Properties predicted by machine learning for known or invented materials (not first-principles results):

Calculations on CoIrAsO6 (space group P-31c) (at 300 kelvin) with ML-r2SCAN+U yield a constant-volume volumetric heat capacity ρc_v of 2.89 MJ/(m³ K). Calculations on Ca2TaN3 (space group C2/c) (at 300 kelvin) with ML-r2SCAN yield a constant-volume volumetric heat capacity ρc_v of 2.18 MJ/(m³ K).